Surrogate-model predictions:

* WSi2 deposited on β-Ga2O3(010): ML-r²SCAN interface energy 1.95 J/m²
* Ir deposited on ZnO(0001): ML-r²SCAN interface energy 2.38 J/m²
* NiGa deposited on BP(001): ML-r²SCAN interface energy 1.13 J/m²
* FeNi deposited on CdTe(110): ML-r²SCAN interface energy 2.04 J/m²
* Nb3Au deposited on β-Ga2O3(100): ML-r²SCAN interface energy -0.43 J/m²
* Hf5Ga3 deposited on AlN(10-10): ML-r²SCAN interface energy 1.75 J/m²
* PdSi deposited on diamond(001): ML-r²SCAN interface energy 3.91 J/m²
* ScSi on ZnO(000-1): ML-r²SCAN interface energy -5.20 J/m²
* MnSi deposited on AlGaAs2(001): ML-r²SCAN interface energy 2.26 J/m²
* TiB2 on 4H-SiC(000-1): ML-r²SCAN interface energy 1.50 J/m²
* RhGe deposited on ZnSe(110): ML-r²SCAN interface energy 1.31 J/m²
* ZrIr3 deposited on GaAs(110): ML-r²SCAN interface energy 0.62 J/m²
* NbGe2 on GaSb(110): ML-r²SCAN interface energy 1.11 J/m²
* ZrSi2 on GaN(10-10): ML-r²SCAN interface energy 0.76 J/m²
* Ta2B deposited on ZnSe(001): ML-r²SCAN interface energy 1.29 J/m²
* HfZn2 deposited on ZnTe(110): ML-r²SCAN interface energy 0.79 J/m²
* PtTe deposited on c-BN(110): ML-r²SCAN interface energy 3.30 J/m²
* Hf5Ge3 deposited on GaN(0001): ML-r²SCAN interface energy 0.60 J/m²
* Nb3Ir deposited on In2AsP(001): ML-r²SCAN interface energy 0.49 J/m²
* ZrB12 deposited on CdZnTe2(110): ML-r²SCAN interface energy 1.65 J/m²
* ZrIr2 deposited on 6H-SiC(000-1): ML-r²SCAN interface energy 1.21 J/m²
* PdCu3 on GaAs(001): ML-r²SCAN interface energy 0.78 J/m²
* PtSi deposited on Ge(001): ML-r²SCAN interface energy 0.66 J/m²
* TaPd2 deposited on Si(111), with interfacial La: ML-r²SCAN interface energy -0.34 J/m²